These calculated values have been blurred a little, so none is exact.

We report the approximate PBE0 transition level ε(5+/2+) measured from the VBM for nitrogen substituting for oxygen (NO) in zircon-type HfSiO₄ (remark: N_O(+5) may not be converged; the host may rearrange around N_O(+5)) as about 1.30 eV.
Our approximate r2SCAN+rVV10 estimate of the work of separation W_sep for a film of I4/mmm Pt₂Si(100) on I4/mcm Ta₂B(001) is about 4.01 J m-2.
For the AlAs₀.₇₅P₀.₂₅/In₀.₁₂₅Al₀.₈₇₅As heterojunction, (001) orientation, at the in-plane lattice constant of In₀.₄₃₇₅Al₀.₅₆₂₅P, approximate HSE06 + spin-orbit coupling gives the band offset VBM(AlAs₀.₇₅P₀.₂₅) − VBM(In₀.₁₂₅Al₀.₈₇₅As) as -0.3 eV.
The approximate HSE06 data give the binding energy E_b (energy released on pairing) for neutral defects for Ga on Cd's site next to P on Te's site in zinc-blende CdTe (F-43m) as 2.44 eV.
Our approximate r2SCAN+rVV10 with HSE06 band edges estimate of the n-type barrier height for P6₃/mmc Ti₂AlN(0001) on Cmc2₁ Rb₂S₃(010) (remark: this method failed a lab check: a barrier's change between two metals on one substrate) is 0.51 eV.
With the approximate r2SCAN+rVV10 with HSE06 band edges functional, the band offset VBM(Ga₂O₃) − VBM(BN) for P6₃/mmc BN(0001) covered by R3̄c Ga₂O₃(0001) works out to 0.61 eV.
In the approximate HSE06 description of a fluorine–vacancy defect pair (FO–VO) in cubic Y₂O₃, the binding energy E_b (energy released on pairing) for neutral defects is about -0.02 eV.
